rhombohedral RhPtTe$_3$(0001) surface (R-3m, no. 166) by ML-RPBE → energy of adsorption of OH (GGA-RPBE) 1.21 eV
HgSiTe2 (I4/mcm), (001) surface by an ML model of the study of adsorption in HSE06+D4 (starting from r²SCAN's structures) → H* adsorption energy ΔE$_{ads}$ (hybrid DFT, HSE06+D4) 0.94 eV